Output of a DFT surrogate (not calculations)

ReAl intermetallic (Pm-3m)
functional: ML-r2SCAN
vibrational contribution to the free energy at 298 K: -1 meV per atom

magnesium iron oxide (MgFe4O7) (C2/c)
functional: ML-r2SCAN
vibrational contribution to the free energy at 298 K: 45 meV per atom

potassium cobalt telluride (K6CoTe4) (P63mc)
functional: ML-r²SCAN+rVV10
vibrational contribution to the free energy at 298 K: -64 meV per atom

scandium barium vanadium oxide (Sc2BaVO6) (R3)
functional: ML-r²SCAN+U
vibrational contribution to the free energy at 298 K: 35 meV per atom

potassium copper phosphide (K3Cu3P2) (R-3m)
functional: ML-r2SCAN
vibrational contribution to the free energy at 298 K: -35 meV per atom

strontium calcium nitride (SrCa3N) (P21/c)
functional: ML-r²SCAN+rVV10
vibrational contribution to the free energy at 298 K: -23 meV per atom

Y6Sb2Te3S3 (P1)
functional: ML-r2SCAN
vibrational contribution to the free energy at 298 K: -34 meV per atom

Gd7Ga4FeAs4O28 (Pc)
functional: ML-r2SCAN
vibrational contribution to the free energy at 298 K: 42 meV per atom

silver cadmium indium sulfide (AgCd2InS4) (I-42m)
functional: ML-r²SCAN+rVV10
vibrational contribution to the free energy at 298 K: -31 meV per atom

Co(SO4)Ni (P321)
functional: ML-r²SCAN+U
vibrational contribution to the free energy at 298 K: 53 meV per atom

strontium calcium sulfide (SrCa4S5) (I41/amd)
functional: ML-r²SCAN+rVV10
vibrational contribution to the free energy at 298 K: -7 meV per atom

nickel aluminum selenide (NiAlSe2) (I212121)
functional: ML-r2SCAN
vibrational contribution to the free energy at 298 K: -17 meV per atom